According to ML-r²SCAN, BaTa on amorphous HfO2 with 7 O/nm² between them (remark: a learned potential made the glass; this method failed a lab check) has an effective work function (EWF) of 3.26 eV.

At the ML-r2SCAN+rVV10 level, amorphous SiTiOxNy (Si:Ti = 56:44, O:N = 75:25) (remark: a learned potential made the glass) shows a ΔE_form of -2.57 eV per atom.

According to ML-r²SCAN, Bi2Zn4P3Si in P-4m2 has a plasma frequency of 4.61 eV.

At the ML-r2SCAN+rVV10 level, amorphous Al79Ni12Si9 oxide (remark: a learned potential made the glass) shows a material density of 3.29 g/cc.

At the ML-HSE06+SOC level, In0.75Al0.25As0.3125P0.125Sb0.5625/Hg0.3125Mg0.6875Se0.1875Te0.8125 on GaSb(001) (remark: this method failed a lab check) shows a conduction band offset Ec(Hg0.3125Mg0.6875Se0.1875Te0.8125) − Ec(In0.75Al0.25As0.3125P0.125Sb0.5625) of 0.27 eV.

At the ML-r2SCAN+rVV10 level, a pyrochlore Gd2Ti2O7 (110)/hexagonal V2AlC (10-10) junction (remark: this method failed a lab check) shows an interfacial work of separation of 1.19 J m-2.

According to ML-r2SCAN+rVV10, ML SnS2 on a Ru (10-10) electrode has an unrelaxed work of separation W_sep of 7.22 J m-2.

According to ML-r2SCAN+rVV10, Tl(0001) on S-ended Ti2SC(0001) (211 MAX structure) (remark: this method failed a lab check) has an interfacial work of separation of 1.13 J m-2.